Estimates from a network trained on simulations for possibly hypothetical materials (not calculations)

## MoSi2 on AlSb(110)
ML-r2SCAN with HSE06 band edges results
remark: this method failed a lab check
hole Schottky barrier: 0.64 eV

## Pt2Si on ZnS(001)
ML-r2SCAN with HSE06 band edges results
remark: this method failed a lab check
hole Schottky barrier: 1.78 eV

## Yb3Si5 in contact with ZnO(10-10)
ML-r2SCAN with HSE06 band edges results
remark: this method failed a lab check
hole Schottky barrier: 2.74 eV

## Ti3Pt in contact with Ga2AsP(110)
ML-r2SCAN with HSE06 band edges results
remark: this method failed a lab check
hole Schottky barrier: 0.92 eV

## TaRh3 in contact with β-Ga2O3(100)
ML-r2SCAN with HSE06 band edges results
remark: this method failed a lab check
hole Schottky barrier: 3.68 eV

## MoIr3 in contact with AlP(001)
ML-r2SCAN with HSE06 band edges results
remark: this method failed a lab check
hole Schottky barrier: 1.53 eV

## ScRh in contact with Si(001), with Mg segregated at the interface
ML-r2SCAN with HSE06 band edges results
remark: this method failed a lab check
hole Schottky barrier: 0.82 eV

## Li in contact with ZnO(000-1)
ML-r2SCAN with HSE06 band edges results
remark: this method failed a lab check
hole Schottky barrier: 2.75 eV

## PtCoO2 on H-terminated diamond(110)
ML-r2SCAN with HSE06 band edges results
remark: this method failed a lab check
hole Schottky barrier: 0.38 eV

## Ti3Au on diamond(110)
ML-r2SCAN with HSE06 band edges results
remark: this method failed a lab check
hole Schottky barrier: 1.05 eV

## Ta5As4 on Si(110)
ML-r2SCAN with HSE06 band edges results
remark: this method failed a lab check
hole Schottky barrier: 0.67 eV

## Ni3Sb in contact with Ge(001)
ML-r2SCAN with HSE06 band edges results
remark: this method failed a lab check
hole Schottky barrier: 0.04 eV

## YB12 on AlGaSb2(110)
ML-r2SCAN with HSE06 band edges results
remark: this method failed a lab check
hole Schottky barrier: 0.51 eV

## CuAl on Si(110)
ML-r2SCAN with HSE06 band edges results
remark: this method failed a lab check
hole Schottky barrier: 0.52 eV

## YAg in contact with Ge(111)
ML-r2SCAN with HSE06 band edges results
remark: this method failed a lab check
hole Schottky barrier: 0.30 eV

## Hf2Pd in contact with InP(110)
ML-r2SCAN with HSE06 band edges results
remark: this method failed a lab check
hole Schottky barrier: 1.10 eV

## Ta3B4 in contact with ZnTe(110)
ML-r2SCAN with HSE06 band edges results
remark: this method failed a lab check
hole Schottky barrier: 0.99 eV

## NbIr in contact with 6H-SiC(0001)
ML-r2SCAN with HSE06 band edges results
remark: this method failed a lab check
hole Schottky barrier: 1.86 eV

## RuSb on α-Ga2O3(0001)
ML-r2SCAN with HSE06 band edges results
remark: this method failed a lab check
hole Schottky barrier: 2.81 eV

## V2AlC in contact with Ge(110)
ML-r2SCAN with HSE06 band edges results
remark: this method failed a lab check
hole Schottky barrier: 0.18 eV

## LaIr5 on 3C-SiC(001)
ML-r2SCAN with HSE06 band edges results
remark: this method failed a lab check
hole Schottky barrier: 1.66 eV

## Y3Si5 on SiGe(110)
ML-r2SCAN with HSE06 band edges results
remark: this method failed a lab check
hole Schottky barrier: 0.36 eV

## CoSi2 in contact with 6H-SiC(000-1)
ML-r2SCAN with HSE06 band edges results
remark: this method failed a lab check
hole Schottky barrier: 1.81 eV

## Hf5Si3 on Si(001), with segregated Sc
ML-r2SCAN with HSE06 band edges results
remark: this method failed a lab check
hole Schottky barrier: 0.85 eV

## NiB in contact with Si(001), with Mg segregated at the interface
ML-r2SCAN with HSE06 band edges results
remark: this method failed a lab check
hole Schottky barrier: 0.65 eV

## RhAs in contact with 6H-SiC(000-1)
ML-r2SCAN with HSE06 band edges results
remark: this method failed a lab check
hole Schottky barrier: 1.97 eV

## TaAl3 in contact with Si(111), with Se segregated at the interface
ML-r2SCAN with HSE06 band edges results
remark: this method failed a lab check
hole Schottky barrier: 0.74 eV

## Zr2Rh in contact with O-terminated diamond(001)
ML-r2SCAN with HSE06 band edges results
remark: this method failed a lab check
hole Schottky barrier: 1.93 eV

## K on SiGe(001)
ML-r2SCAN with HSE06 band edges results
remark: this method failed a lab check
hole Schottky barrier: 0.21 eV

## Ta2Si in contact with diamond(111)
ML-r2SCAN with HSE06 band edges results
remark: this method failed a lab check
hole Schottky barrier: 1.21 eV

## NiZn in contact with Si(001)
ML-r2SCAN with HSE06 band edges results
remark: this method failed a lab check
hole Schottky barrier: 0.63 eV

## Hf3Ge2 on InAlP2(001)
ML-r2SCAN with HSE06 band edges results
remark: this method failed a lab check
hole Schottky barrier: 1.19 eV